Estimates for ideal, clean interfaces

B-terminated ScB₂(112̄1) with a Sr(111) overlayer
functional: ML-predicted r²SCAN+rVV10
remark: this method has passed no lab check, and failed one on pairs that react
work of separation: 2.2 J/m2

Fm3̄m Au(110)/Pnnm InS(100)
functional: ML-predicted r²SCAN+rVV10
remark: this method failed a lab check: work of separation
work of separation: 0.7 J/m2

Pm3̄m LaPb₃(110)/Pm3̄m HfRu(110)
functional: ML-predicted r²SCAN+rVV10
work of separation: 2.2 J/m2

Cmcm Nb₂B₃(010)/P1̄ Ca₂V₂O₇(101)
functional: ML-predicted r²SCAN+rVV10
remark: this method failed a lab check: work of separation
work of separation: 1.7 J/m2

Pm3̄m MgAg(100)/Pnma Ni₂Si(100)
functional: ML-predicted r²SCAN+rVV10
work of separation: 3 J/m2

I4₁/a CaZnF₄(112)/P3̄m1 MgBr₂(0001)
functional: ML-predicted r²SCAN+rVV10
work of separation: 0.3 J/m2

Cmcm YGe(010)/P4̄m2 InGaAs₂(001) [zincblende (100)]
functional: ML-predicted r²SCAN+rVV10
remark: this method failed a lab check: work of separation
work of separation: 1.9 J/m2

Pm-3m NiAl(111) on C2/m MgMoO4(010)
functional: ML-predicted r²SCAN+rVV10
remark: this method failed a lab check: work of separation
work of separation: 0.7 J/m2

MgAl₂O₄(001) with a Cu(111) overlayer
functional: ML-predicted r²SCAN+rVV10
remark: this method failed a lab check: a work of adhesion's change between two substrates
work of separation: 0.8 J/m2

Imma Zn₂SnO₄(001) [spinel (100)]/I4̄2d AgAlSe₂(101)
functional: ML-predicted r²SCAN+rVV10
work of separation: 1 J/m2

Imma Ca3GeO(110) on Fddd BaAu2P4(011)
functional: ML-predicted r²SCAN+rVV10
work of separation: 1.8 J/m2

CuZn(110) on TiO2(100) (rutile structure)
functional: ML-predicted r²SCAN+rVV10
remark: this method failed a lab check: a work of adhesion's change between two substrates
work of separation: 0.6 J/m2

R32 Ni3S2(10-11) on Fddd TiGe2(111)
functional: ML-predicted r²SCAN+rVV10
work of separation: 1.3 J/m2

Pnma TiB(001)/P6/mmm YB₂(101̄1)
functional: ML-predicted r²SCAN+rVV10
work of separation: 3.4 J/m2

Pbcn V2C(111) on I4/mmm Ca4Sb2O(001)
functional: ML-predicted r²SCAN+rVV10
remark: this method failed a lab check: work of separation
work of separation: 1.5 J/m2

P6₃/mmc Er(0001)/P6₃/mmc BN(0001)
functional: ML-predicted r²SCAN+rVV10
remark: this method failed a lab check: work of separation
work of separation: 0.7 J/m2

Cr(110) on Si-ended Mo5Si3(110) (W5Si3 structure)
functional: ML-predicted r²SCAN+rVV10
remark: this method has passed no lab check, and failed one on pairs that react
work of separation: 3.9 J/m2

C2/m TaSb₂(001)/F4̄3m GaAs(100)
functional: ML-predicted r²SCAN+rVV10
remark: this method failed a lab check: work of separation
work of separation: 2 J/m2

Cmcm CrB(010)/Fm3̄m ZrC(100)
functional: ML-predicted r²SCAN+rVV10
work of separation: 3.7 J/m2

Pnma Cr₃C₂(001)/I4̄ ZnAl₂Te₄(100)
functional: ML-predicted r²SCAN+rVV10
remark: this method failed a lab check: work of separation
work of separation: 1.7 J/m2

N-terminated Ti₃AlN(001) with a TiN(001) overlayer
functional: ML-predicted r²SCAN+rVV10
remark: this method has passed no lab check, and failed one on pairs that react
work of separation: 2.7 J/m2

I4/m Nb₅Se₄(100)/Fm3̄m Rb₂PtCl₆(110)
functional: ML-predicted r²SCAN+rVV10
remark: this method failed a lab check: work of separation
work of separation: 0.6 J/m2

Fm-3m ZrO2(110) on Fm-3m GeTe(110)
functional: ML-predicted r²SCAN+rVV10
work of separation: 0.8 J/m2

P6̄m2 TaN(112̄0)/Fm3̄m NaCl(110)
functional: ML-predicted r²SCAN+rVV10
remark: this method failed a lab check: work of separation
work of separation: 0.7 J/m2

P6̄m2 ZrTe(101̄1)/R3̄ BaSnF₆(011̄2)
functional: ML-predicted r²SCAN+rVV10
remark: this method failed a lab check: work of separation
work of separation: 2.1 J/m2

I4/mcm CuAl₂(211)/Fm3̄m K₂O(110)
functional: ML-predicted r²SCAN+rVV10
remark: this method failed a lab check: work of separation
work of separation: 1.5 J/m2

Fm3̄m Co₂MnSi(110)/Fm3̄m LaSe(100)
functional: ML-predicted r²SCAN+rVV10
work of separation: 2 J/m2

Pnnm NiSb₂(101)/P2₁/c TaON(111̄)
functional: ML-predicted r²SCAN+rVV10
remark: this method failed a lab check: work of separation
work of separation: 0.7 J/m2

Pm3̄m NbRh₃(100)/Cmc2₁ K₂S₃(110)
functional: ML-predicted r²SCAN+rVV10
remark: this method failed a lab check: work of separation
work of separation: 1.8 J/m2

P6₃/m Nb₃S₄(112̄0)/I4̄ Ni₃P(110)
functional: ML-predicted r²SCAN+rVV10
work of separation: 1.2 J/m2

Mo₂C(101) with a Pd(001) overlayer
functional: ML-predicted r²SCAN+rVV10
remark: this method has passed no lab check, and failed one on pairs that react
work of separation: 4 J/m2

P6₃/mcm Zr₅Si₃(101̄0)/P4₂/mnm ZnF₂(100)
functional: ML-predicted r²SCAN+rVV10
remark: this method failed a lab check: work of separation
work of separation: 2.9 J/m2